Surrogate-model predictions

HfSiO4(101) on top of cubic ZnS(110) was studied in ML-predicted r2SCAN+rVV10, where its work of separation equals 0.93 J m-2.
CoGa(110) on top of LaYO3(100) was studied in ML-predicted r2SCAN+rVV10 (remark: this method failed a lab check: work of separation), where its work of separation equals 1.11 J m-2.
Within ML-predicted r2SCAN+rVV10, ZrGe(010) on top of HoTl(100) is found to have a work of separation of 2.7 J m-2.
Within ML-predicted r2SCAN+rVV10, MgI2(0001) on top of Ta2O5(100) is found to have a work of separation of 0.26 J m-2.
Y(0001) on a WO2(100) (tugarinovite structure) substrate was studied in ML-predicted r2SCAN+rVV10 (remark: this method has passed no lab check, and failed one on pairs that react), where its work of separation equals 2.82 J m-2.
Al(111) on MgCO3(10−14) (calcite structure) was studied in ML-predicted r2SCAN+rVV10 (remark: this method failed a lab check: a work of adhesion's change between two substrates), where its work of separation equals 0.37 J m-2.
Within ML-predicted r2SCAN+rVV10, Pm-3m LaCd(100) on Pnnm In4Se3(010) (remark: this method failed a lab check: work of separation) is found to have a work of separation of 1.66 J m-2.
Within ML-predicted r2SCAN+rVV10, Mo2N(001) on top of KBiS2(10-14) (remark: this method failed a lab check: work of separation) is found to have a work of separation of 1.66 J m-2.
Pt2Te3(0001) on top of ZrGeO4(001) was studied in ML-predicted r2SCAN+rVV10 (remark: this method failed a lab check: work of separation), where its work of separation equals 0.36 J m-2.
Within ML-predicted r2SCAN+rVV10, Ta5Ge3(110) on top of YRh2(110) is found to have a work of separation of 4.77 J m-2.
Within ML-predicted r2SCAN+rVV10, AlB2(0001) on top of TiW(111) [bcc (111)] is found to have a work of separation of 4.38 J m-2.
Within ML-predicted r2SCAN+rVV10, VNi3(001) on top of Mo3B2(100) is found to have a work of separation of 5.47 J m-2.
Ibam Ti6Ge5(011) on Cmc21 Ag5SbS4(010) was studied in ML-predicted r2SCAN+rVV10 (remark: this method failed a lab check: work of separation), where its work of separation equals 2.43 J m-2.
Within ML-predicted r2SCAN+rVV10, RbSmS2(11-20) on top of hexagonal MoTe2(0001) is found to have a work of separation of 0.33 J m-2.
Within ML-predicted r2SCAN+rVV10, I-42d ZnSnSb2(110) on F-43m AgI(110) is found to have a work of separation of 0.68 J m-2.
Within ML-predicted r2SCAN+rVV10, PtAl(100) on top of β-W(100) is found to have a work of separation of 4.79 J m-2.